Estimated by a model fitted to DFT

Compound	Method	Work of separation (WoS) [J/m^2]
Fm-3m Au(111) on P4/mmm MnPt(001)	ML-estimated r2SCAN+rVV10	3.35
MnPS<sub>3</sub> (001) grown on Mg<sub>3</sub>Nb<sub>6</sub>O<sub>11</sub> (0001)	ML-estimated r2SCAN+rVV10	0.83